In place of calculations or measurements, all entries below give a machine-learned model's estimate of what the named method would yield. Some random noise has been added.

The pair stabilization energy (energy saved by combining two neutral defects into a neutral complex) obtained with surrogate HSE06 for the Ag_Al substitutional defect immediately neighbouring C substituting for O in θ-Al2O3 is 1.47 eV.
Entry for P at a site normally held by S as a nearest neighbour of O at a site normally held by S in monolayer WS2: surrogate HSE06 complex binding energy (sum of the two neutral formation energies minus that of the neutral pair) = about 0.2 eV.
Using surrogate HSE06, we find that the association energy (energy released on pairing, with all species neutral) for the nearest-neighbour configuration of Hf at an interstitial site and the H-on-O substitution in Si2N2O is 2.2 eV.
Within the surrogate HSE06 approximation, the binding energy (energy released when two neutral defects form a neutral pair) for a vacant Zn site directly beside an interstitial Hf atom in zinc-blende ZnTe takes the value 4.09 eV.
Q: What is the surrogate HSE06 pair binding energy (neutral charge states, negative if unbound) for Hf0.5Zr0.5O2 in hafnia's polar orthorhombic form, with Hf and Zr in alternate (001) planes in which the Hf monovacancy has captured Na at an interstitial site? A: 7.7 eV.
For the neutral binding energy (referenced to the two isolated neutral defects, positive if pairing is favoured) for the 1NN complex of one C atom in an interstitial position with the vanadium interstitial in SnO, the surrogate HSE06 value is 0.7 eV.
We report the surrogate HSE06 association energy (energy released on pairing, with all species neutral) for one W atom in an interstitial position directly beside La substituting for Si in ZrSiO4 as about 6.7 eV.
The short answer is that the surrogate HSE06 defect-pair binding energy (all species neutral, positive for attraction) for hexagonal La2O3 containing interstitial Pt and an extra Cl atom between lattice sites as nearest neighbours is 3.6 eV.
Modelling Te substituting for O next to substitutional Pt on the Y site in Y2O3 (Ia-3) with surrogate HSE06, one finds that the binding energy (drop in energy from two distant neutral defects to one neutral pair) is 2.28 eV.
The predicted pairwise binding energy for the Bi-on-Se substitution paired with the Ti_i defect at nearest-neighbour distance in zinc-blende ZnSe (remark: all defects neutral), using surrogate HSE06, is about 3.2 eV.
Within the surrogate HSE06 approximation, the pair binding energy (neutral charge states, negative if unbound) for substitutional Li on the Hf site directly beside one Ni atom in place of a host Hf atom in polar orthorhombic HfO2 takes the value 0.5 eV.
